Surrogate-model predictions (not calculations)

* Mg₂Cu₆Ga₅ (space group Pm-3, No. 200): ML-DFT-r2SCAN bulk modulus 107 GPa
* Y2Rh2S3O3 (space group Fmm2): ML-DFT-r2SCAN bulk modulus 128 GPa
* Li₁₀Ba₅Ge₄ZrO₂₀ (space group I-4, No. 82): ML-DFT-r2SCAN bulk modulus 80 GPa
* Sc₁₄Ga₁₁Cu₇RhAu (space group P4, No. 75): ML-DFT-r2SCAN bulk modulus 100 GPa
* La₂RhBi₂ (space group R3, No. 146): ML-r2SCAN+rVV10 bulk modulus 64 GPa
* Tl₃InSn₃S₁₂ (space group P-1, No. 2): ML-DFT-r2SCAN bulk modulus 24.6 GPa
* barium gallate (BaGa₂O₄) (space group Ama2, No. 40): ML-DFT-r2SCAN bulk modulus 80 GPa
* ordered Cd₀.₈Zn₀.₂Te (space group I-4, No. 82): ML-DFT-r2SCAN bulk modulus 42.3 GPa
* Sr₇YSc₈Cu₁₄Pt₂ (space group P1, No. 1): ML-DFT-r2SCAN bulk modulus 51.3 GPa
* ScTiBe₄V₄Si₃Te₃ (space group P4/mmm, No. 123): ML-DFT-r2SCAN bulk modulus 74 GPa
* Y₆Mg₂₃C (space group Fm-3m, No. 225): ML-DFT-r2SCAN bulk modulus 44.2 GPa
* B₄GaN₃ (space group P6₃/mmc, No. 194): ML-DFT-r2SCAN bulk modulus 152 GPa